Estimates, from a fitted model

# ML-estimated fundamental band gap [eV]; ML-estimated thermal conductivity [W/mK]; ML-estimated Debye temperature θ_D [K]
HfPr<sub>2</sub>S<sub>5</sub>, 1.54, 1.41, 290
Tl2SiPbSe4, 1.51, 0.355, 129
Ca0.8Cu0.2O, 2.22, 4.61, 537
CsSb<sub>0.95</sub>P<sub>0.05</sub>Te<sub>2</sub>, 0.57, 0.500, 119
In<sub>0.2</sub>Ga<sub>0.8</sub>P, 2.24, 20.0, 405
VAlBa<sub>2</sub>N<sub>4</sub>, 2.13, 3.75, 372
MgMo<sub>0.97</sub>S<sub>0.03</sub>O<sub>4</sub>, 4.97, 2.51, 418
Bi<sub>2</sub>V<sub>2</sub>SrS<sub>9</sub>, 1.10, 0.72, 220
InAsSe<sub>4</sub>, 1.80, 1.22, 163
Nd<sub>3</sub>AsO<sub>5</sub>Br<sub>2</sub>, 3.79, 1.61, 277
CsScS<sub>1.4</sub>Se<sub>0.6</sub>O<sub>6</sub>, 4.56, 1.38, 309
SiS, 1.66, 10.3, 334
Ti<sub>4</sub>Pb<sub>2</sub>S<sub>9</sub>Cl<sub>2</sub> (C2/m), 1.19, 1.06, 247
LuBi<sub>2</sub>I<sub>0.8</sub>Br<sub>0.2</sub>O<sub>4</sub>, 2.15, 1.26, 252
Al<sub>0.73</sub>Ga<sub>0.27</sub>P, 2.44, 27.2, 496
HgCdGeS4, 2.48, 0.96, 209